Estimated by a model fitted to DFT

At the ML-predicted r2SCAN+rVV10 level, the Yb(111)/Ti₅Se₄(100) interface shows a work of interfacial separation of 1.34 J/m^2.